Estimated by a model fitted to DFT

P3221 SiO2(01-11) on P4/nmm BaHI(001)
functional: ML-predicted r²SCAN+rVV10
ideal work of separation (W<sub>sep</sub>): 0.56 J m⁻²

TbZn (100) [Pm-3m] on Na<sub>3</sub>Sb (0001) [P6<sub>3</sub>/mmc]
functional: ML-predicted r²SCAN+rVV10
remark: this method failed a lab check: work of separation
ideal work of separation (W<sub>sep</sub>): 0.97 J m⁻²

P4/nmm SrTiN2(001) on P42/nmc HgI2(001)
functional: ML-predicted r²SCAN+rVV10
ideal work of separation (W<sub>sep</sub>): 0.48 J m⁻²

PdAs<sub>2</sub> (110) [Pa-3] on Rh<sub>2</sub>S<sub>3</sub> (001) [Pbcn]
functional: ML-predicted r²SCAN+rVV10
remark: this method failed a lab check: work of separation
ideal work of separation (W<sub>sep</sub>): 1.91 J m⁻²

TiRe (100) [Pm-3m] on TiSb<sub>2</sub> (101) [I4/mcm]
functional: ML-predicted r²SCAN+rVV10
ideal work of separation (W<sub>sep</sub>): 3.91 J m⁻²

Nb<sub>2</sub>Se (001) [C2/m] on Ag<sub>2</sub>SiO<sub>3</sub> (001) [P2<sub>1</sub>2<sub>1</sub>2<sub>1</sub>]
functional: ML-predicted r²SCAN+rVV10
remark: this method failed a lab check: work of separation
ideal work of separation (W<sub>sep</sub>): 1.43 J m⁻²

ThO<sub>2</sub> (110) [Fm-3m] on LaGaO<sub>3</sub> (100) [Pnma]
functional: ML-predicted r²SCAN+rVV10
ideal work of separation (W<sub>sep</sub>): 1.46 J m⁻²

P63/mmc Ti3AlC2(0001) on I-42d ZnGeP2(101)
functional: ML-predicted r²SCAN+rVV10
remark: this method failed a lab check: work of separation
ideal work of separation (W<sub>sep</sub>): 3.16 J m⁻²

La (111) on an Y-terminated YB<sub>2</sub> (11−21) substrate
functional: ML-predicted r²SCAN+rVV10
remark: this method has passed no lab check, and failed one on pairs that react
separation work: 1.83 J m⁻²

W<sub>2</sub>C (010) [Pbcn] on Ti<sub>3</sub>AlC (110) [Pm-3m]
functional: ML-predicted r²SCAN+rVV10
ideal work of separation (W<sub>sep</sub>): 5.12 J m⁻²

Cu(001) on MoSi2(101) (molybdenum disilicide structure)
functional: ML-predicted r²SCAN+rVV10
remark: this method has passed no lab check, and failed one on pairs that react
separation work: 3.31 J m⁻²

YTaO<sub>4</sub> (001) [P2/c] on CuCl (100) [F-43m]
functional: ML-predicted r²SCAN+rVV10
ideal work of separation (W<sub>sep</sub>): 0.86 J m⁻²